Estimates from a network trained on simulations.

We ran ML-r2SCAN on orthorhombic Ru₄AlGe [Pmc2₁] and found that its spin polarization of the density of states at the Fermi level is -3 %.

We ran ML-r2SCAN on tetragonal Zr₂Ni₂AlSb [I4̄2d] and found that its max. thickness-shear k² is 0 %.